Estimates for ideal, clean interfaces

Formula	Functional	Remark	Result
CuAlTe₂(001)/SrHCl(001) interface	ML-r2SCAN+rVV10	-	work of separation (WoS) 0.18 J/m²
SrCaSi(100)/ScAlN₂(100) [wurtzite (11-20)] interface	ML-r2SCAN+rVV10	-	work of separation (WoS) 1.01 J/m²
CdCl₂(0001)/TbPO₄(100) interface	ML-r2SCAN+rVV10	-	work of separation (WoS) 0.38 J/m²
Pbcn AlTaO4(010) on F-43m GaN(110)	ML-r2SCAN+rVV10	-	work of separation (WoS) 1.66 J/m²
Pm-3m TmIn3(100) on F-43m ScPdSb(100)	ML-r2SCAN+rVV10	this method failed a lab check: work of separation	work of separation (WoS) 2.12 J/m²
NiB(010)/Hf₅Te₄(110) interface	ML-r2SCAN+rVV10	-	work of separation (WoS) 1.68 J/m²
hexagonal Co(101̄0)/Hf₃Ge₂(110) interface	ML-r2SCAN+rVV10	-	work of separation (WoS) 4.08 J/m²
Ta₂C(0001) (anti-CdI2 type) with a Pb(001) overlayer	ML-r2SCAN+rVV10	this method has passed no lab check, and failed one on pairs that react	interfacial cleavage energy 2.56 J/m²
P4/mmm MnGa(001) on P213 ZrOS(110)	ML-r2SCAN+rVV10	this method failed a lab check: work of separation	work of separation (WoS) 1.86 J/m²
Mo₂C(101)/Mg₂Si(110) interface	ML-r2SCAN+rVV10	this method failed a lab check: work of separation	work of separation (WoS) 2.65 J/m²
In(001)/Pt(111) interface	ML-r2SCAN+rVV10	-	work of separation (WoS) 3.16 J/m²
DyCl₃(001)/SrZn₂As₂(0001) interface	ML-r2SCAN+rVV10	-	work of separation (WoS) 0.28 J/m²